Properties predicted by machine learning for real and hypothetical materials (not simulated directly).

Crystal, Symmetry, Case, Theory, Remark, Result
Im-3m Na(111) on Fd-3m ZnGa2O4(111), -, -, ML-r2SCAN+rVV10 with HSE06 band edges, this method failed a lab check, electron barrier 0.44 eV
ZrAs on a ZnO(0001) substrate, -, -, ML-r2SCAN with HSE06 band edges, this method failed a lab check, electron barrier -0.73 eV
CdF2·2H2O, P42/nmc, -, ML-r2SCAN, -, static dielectric constant 6.45
ZnGa₂GeW₄, "R3m, no. 160", "neutral W vacancy, μ_W at the W-rich limit", ML-r2SCAN, -, formation energy 0.72 eV
PtGe₂ on a CdZnTe₂(001) substrate, -, -, ML-r2SCAN, -, interface energy 0.72 J/m²
K2C6O4Br2·2H2O, P21/c, -, ML-HSE06, -, electronic permittivity 3.03
Y2Fe5Si4, Fmmm, "Y and Si on each other's sites, charge: 0", ML-r2SCAN, -, energy to exchange two nearby atoms 3.49 eV
AgIn₂AsS₂, "I4̄m2, no. 119", "In-site Mg, optimal growth conditions for forming the defect", ML-r2SCAN+rVV10 with HSE06 band edges, further charges may be stable, formation energy with Fermi level in mid gap 1.37 eV
In0.625Al0.1875Ga0.1875As/In0.6875Ga0.3125P on GaAs(001), -, -, ML-HSE06 + spin-orbit coupling, this method failed a lab check, hole barrier from the first layer into the second 0.52 eV
rhombohedral Sr₃P₂O₈(011̄5)/tetragonal KN₃(001), -, -, ML-r2SCAN+rVV10, this method failed a lab check, work of separation 0.71 J/m²
Zr₄Ni₇Ge₆(110) slab, "Im3̄m, no. 229", -, ML-r2SCAN, -, work function 4.13 eV
Y₂AlCoO₆, "C2, no. 5", -, ML-r2SCAN+U and HSE06, -, electronic permittivity 4.45